# A fitted model's guesses for real and hypothetical materials (not simulated directly)

With ML-r²SCAN, we obtain for non-crystalline Si0.8B0.1Mg0.1O1.85 (remark: a learned potential made the glass) a static dielectric constant of 4.24. With ML-r²SCAN, we obtain for amorphous Si75Al25 oxynitride with 46% N (remark: a learned potential made the glass) a static dielectric constant of 7.06.